# Machine-learning estimates

We ran ML-r²SCAN on CaCd(111) surface (space group Pm-3m, No. 221) and found that its surface energy is 0.8 J/m2. When amorphous Nb₀.₅₈Ge₀.₄₂O₂.₂₉ is calculated with ML-r²SCAN (remark: a learned potential made the glass), the static dielectric constant is 13. We ran ML-r2SCAN with HSE06 band edges on F on O's site in CaZrO3 (space group Pnma) (in the growth that favours it most) (remark: further charges may be stable) and found that its formation energy with Fermi level in mid gap is -1.3 eV. We ran ML-r2SCAN with HSE06's shift on amorphous Ta57La31Al7Y5 oxide (remark: a learned potential made the glass; this method failed a lab check) and found that its estimated Tauc gap is 5.0 eV.